Compound	Functional	Band offset VBM(LiTa₃O₈) − VBM(InN) [eV]
C2/c LiTa₃O₈(010)/P6₃mc InN(101̄0) heterojunction	ML-r2SCAN+rVV10 with HSE06 band edges	-2.42